Neural-network predictions for materials that may not exist

formula & space group & method & remark & estimated E$_g$ [eV] \\
\hline
CaLa$_2$GeO$_6$ & P2$_1$/c & ML-HSE06 hybrid DFT & - & 6.14 \\
Zn$_2$GeO$_3$ & Fm$\bar{3}$c & ML-GW (G0W0@r2SCAN) & - & 3.82 \\
NaMg$_4$P$_3$ & P4/mmm & ML-DD-r2SCANH with spin-orbit coupling & - & 2.32 \\
Sr$_5$Mg$_5$Si$_3$Ge$_2$ & P4$_1$ & ML-GW (G0W0@r2SCAN) & - & 0.76 \\
Y2OS2 & Immm & ML-HSE06 hybrid DFT & - & 3.19 \\
OsMg$_2$HfO$_6$ & R3 & ML-HSE06 hybrid DFT & - & 1.59 \\
Ba$_2$SrPbSe$_2$O$_2$ & P1 & ML-HSE06 hybrid DFT & - & 2.73 \\
Tb$_2$Y$_3$Ag$_2$Bi & Cmm2 & ML-HSE06 hybrid DFT & 4f levels left out & 0.00 \\
TeC$_2$O$_4$·2H$_2$O & Fddd & ML-HSE06 hybrid DFT & - & 4.42 \\
Zn$_5$Si$_3$ & P4/ncc & ML-HSE06 hybrid DFT & - & 0.00 \\
Y7AgBiTe4 & C2/m & ML-HSE06 hybrid DFT & - & 0.00 \\
Sr$_3$Ti$_2$Si(BO$_3$)$_6$ & P$\bar{1}$ & ML-DD-RSH-CAM with spin-orbit coupling & - & 6.85 \\